Machine-learning estimates, not calculations

α-Al2O3 (R-3c), nearest-neighbor pair of S replacing an O atom and a Ga_Al substitution
functional: estimated HSE06
binding energy (positive if they attract) (Ga_Al(0) + S_O(0) → Ga_Al–S_O(0)): 0.31 eV

WSe2, interstitially diffusing Sn with charge +2, bulk 2H
functional: estimated r2SCAN
long-range migration barrier: 1.56 eV

silicon, Bi_Si substitutional defect as a nearest neighbour of the Na_i defect
functional: ML-predicted HSE06
defect-pair binding energy for Bi_Si(+1) + Na_i(+1) → Bi_Si–Na_i(+2): -0.34 eV

wurtzite BeO, complex of substitutional Si on the Be site and a single Ga atom replacing O at nearest-neighbour separation
functional: ML-predicted HSE06
remark: shallow levels aren't counted
location of ε(+2/+1) above the valence band edge: 2.31 eV

GeO2, Ba_Ge-V_Ge pair carrying total charge -6, rutile
functional: ML-predicted r2SCAN
migration barrier: 2.69 eV

monoclinic ZrO2, Cl at an O site paired with an extra, interstitial N atom
functional: surrogate HSE06
remark: shallow levels aren't counted
+3/+2 level, VBM-referenced: 1.76 eV

baddeleyite-type HfO2, K atom at an interstitial site beside interstitial K
functional: surrogate HSE06
binding energy of the 0 complex: 0.6 eV

BAs (F-43m), interstitial Mn atom, q = +1, zinc-blende
functional: ML-predicted r2SCAN
diffusion barrier: 1.82 eV

SiC, interstitial Cu atoms [0], 3C
functional: ML-r2SCAN
energy barrier for diffusion (excluding formation): 1.44 eV

β-Ga2O3 (C2/m), interstitial H with a single Ta atom replacing Ga as its nearest neighbour
functional: ML-estimated HSE06
remark: shallow levels aren't counted
ε(+3/+2) above the valence band maximum: 3 eV

w-AlN, one Ni atom in place of a host Al atom as a nearest neighbour of the As-on-N substitution
functional: ML-predicted HSE06
binding energy for all-neutral constituents: 1.5 eV

fluorite CaF2, interstitial C next to interstitial Li
functional: ML-HSE06
remark: shallow levels aren't counted
depth of the +1/0 level below the CBM: 3.94 eV

wurtzite GaN (P63mc), interstitial Ga beside a Cl atom occupying a N site
functional: ML-estimated HSE06
remark: shallow levels aren't counted
thermodynamic +3/+1 level above the valence band: 2.2 eV

HfZrO4 (Pc), complex of S replacing an O atom and a W atom occupying a Hf site, an ordered alloy
functional: surrogate HSE06
binding energy, neutral complex from neutral partners: 0.62 eV

α-quartz SiO2, nearest-neighbor pair of boron in place of one silicon atom and arsenic at an oxygen site
functional: ML-predicted HSE06
binding energy (positive if they attract) (between neutral defects): 3.8 eV

zinc-blende GaAs (F-43m), N on As's site next to interstitial K
functional: ML-estimated HSE06
binding energy, neutral complex from neutral partners: -0.03 eV